Estimated by a model fitted to DFT

Nb₂B₃(010) (Cmcm) covered by SrPd₂(110) (Fd3̄m) | ML-predicted r2SCAN+rVV10 | work of separation per unit area 3.22 J/m²